Crystal & Symmetry & Case & Method & Result \\
\hline
Sr3OS2 & #15 & - & ML-r2SCAN+rVV10 & mh* 1.81 m0 \\
Ca2CuO2F2 & I4/mmm & - & ML-r2SCAN & mh* 0.50 m0 \\
Pd2CaF8 & #12 & - & ML-r2SCAN & mh* 4.6 m0 \\
CrBi11F36 & #5 & - & ML-r2SCAN & mh* 30.9 m0 \\
MnCs2Cl4 & #12 & - & ML-r2SCAN+U+rVV10 & mh* 7.7 m0 \\
La2Si2O7 & #12 & - & ML-r2SCAN & mh* 2.95 m0 \\
CeK2I6 & #148 & - & ML-r2SCAN+rVV10 & mh* 3.17 m0 \\
Li2NdCuOSeS & P-1 & - & ML-r2SCAN & mh* 1.16 m0 \\
WCaKS7 & #14 & - & ML-r2SCAN+rVV10 & mh* 5.4 m0 \\
Na2BaCaBr6 & R3 & - & ML-r2SCAN+rVV10 & mh* 5.6 m0 \\
LiCdAlS3 & C2221 & carriers: holes & ML-HSE06 with spin-orbit coupling where it matters, averaged at 300 K, over all directions & average hole effective mass (HSE06) 1.53 m0 \\
C7H3BrFNO3 & #4 & - & ML-r2SCAN+rVV10 & mh* 6.4 m0 \\
CaVP2O8 & #12 & - & ML-r2SCAN+U & mh* 8.0 m0 \\
ordered Mn2Zn0.5Cd0.5GeO6 & #10 & - & ML-r2SCAN+U & mh* 4.5 m0 \\
C10H12N6S2 & #25 & - & ML-r2SCAN+rVV10 & mh* 3.9 m0 \\
Ca2PBr & #166 & - & ML-r2SCAN+rVV10 & mh* 2.06 m0 \\
C16H19N2Sb & #2 & - & ML-r2SCAN+rVV10 & mh* 6.7 m0 \\
MgCr3O6H6Cl2 & #10 & - & ML-r2SCAN+U & mh* 20.2 m0 \\
SnRaP2 & #64 & - & ML-r2SCAN & mh* 0.68 m0 \\
SnSeS & #11 & - & ML-r2SCAN+rVV10 & mh* 0.73 m0 \\
CrHoSe3 & #62 & - & ML-r2SCAN & mh* 0.54 m0 \\
BiSrNa & #189 & - & ML-r2SCAN+rVV10 & mh* 0.34 m0 \\
RbTlAu2Se2 & Amm2 & - & ML-r2SCAN+rVV10 & mh* 0.78 m0 \\
C5H7Se2La & #45 & - & ML-r2SCAN+rVV10 & mh* 1.90 m0 \\
Na3GeSe6 & #15 & - & ML-r2SCAN+rVV10 & mh* 2.42 m0 \\
Sr2PtO3 & Immm & - & ML-r2SCAN & mh* 1.56 m0 \\
ordered ZnSn0.75Ge0.25Sb0.5As1.5 & #5 & - & ML-HSE06 + spin-orbit coupling & mh* 0.275 m0 \\
Be2Tl10Ag3F23 & Pca21 & - & ML-r2SCAN & mh* 9.8 m0 \\
AlGeO3 & #12 & - & ML-r2SCAN & mh* 1.29 m0 \\
ordered Al2CdSb3.5As0.5 & #142 & - & ML-r2SCAN+rVV10 & mh* 0.54 m0 \\
Ti2RaBaSi3O12 & #198 & - & ML-r2SCAN & mh* 8.4 m0 \\
TlRbCs2Cl4 & #10 & - & ML-r2SCAN+rVV10 & mh* 3.6 m0 \\